These calculated values have been blurred a little, so none is exact.

Result for the Σ11(113) boundary of rhodium with P solute in interstice 1, approximate HSE06 (Ansatz, on a learned potential's structure, mesh ang: 24) level, ΔE_seg per defect: -1.19 eV.
For reference, the approximate hybrid DFT (HSE06) E_bind (neutral defects, energy cost of separating the pair) for a C substitutional on N neighboring a Hf substitutional on Si in beta-Si3N4 (#176) is about -0.74 eV.
Within approximate r2SCAN+rVV10 with HSE06 band edges, the Ec(MgNb2O6) - Ec(Ta2O5) for the MgNb2O6(100)/Ta2O5(100) interface comes to 1.13 eV.
At the approximate DFT (r2SCAN) level, the interfacial segregation energy (Ge bulk reference) for Sb_Ge or Sb_Si at the Ge/Si0.25Ge0.75(001) heterointerface (impurity sheet density 1.59×10¹⁴ cm⁻²) (remark: the alloy is an ordered stand-in) is about -0.06 eV.
With approximate r2SCAN+rVV10 with HSE06 band edges, the Ec(WS2) - Ec(BiTeCl) for 1L-WS2/1L-BiTeCl is about 2.09 eV.
For migration of the N_Si–Va_Si pair in 4H-SiC (#186, 2- charge state, unpaired electrons: 1), we find the approximate DFT (r2SCAN) peak energy of the highest guest-atom jump to be about 4.34 eV.
Estimated metastable (−/2−) defect level above the top of the valence band for a C substitutional on Al neighboring a Zr substitutional on Al in alpha-Al2O3 (#167) (remark: C_Al–Zr_Al(-2) has rearranged away from the named sites; the host may rearrange around C_Al–Zr_Al(-2)) (approximate hybrid DFT (HSE06)): about 5.45 eV.
Based on approximate r2SCAN+rVV10 with HSE06 band edges, the Ev(BaMg2P2) - Ev(HfS2) for the BaMg2P2(0001)/HfS2(0001) interface is estimated at about 1.60 eV.
The value we adopt for the approximate DFT (r2SCAN) (0/−) defect level above the top of the valence band of a Be substitutional on Ga in wurtzite GaN is about -0.3 eV.
The entry for a F substitutional on O neighboring a Ti substitutional on Hf in m-HfO2 records the approximate DFT (r2SCAN) ΔE relative to the closest pair (lowest found, q = +1, d = 3.92 Å) as 0.1 eV.
What does approximate HSE06 + spin-orbit coupling give for the Ec(Ge) - Ec(Si0.5Ge0.5) of the interface of Ge0.5Si0.5 with Ge, coherently strained to (001)-oriented Si0.5Ge0.5? 0.3 eV.
The entry for Si_i diffusion in ordered crystalline InGaZnO4 (#10, 4+ charge state) (remark: In r2SCAN a form with the displaced host atom further from the guest, or the host further rearranged, lies up to 0.4 eV below the lowest compact form) records the approximate DFT (r2SCAN) Em (3D, upper bound) as about 2.92 eV.
The approximate hybrid DFT (HSE06) value of the (2+/+) defect level below the bottom of the conduction band for a vacant N site in w-AlN is 5.06 eV.
The Ec(MoSTe) - Ec(PtSeTe) obtained with approximate r2SCAN+rVV10 with HSE06 band edges for 1L-MoSTe/1L-PtSeTe is about 0.38 eV.
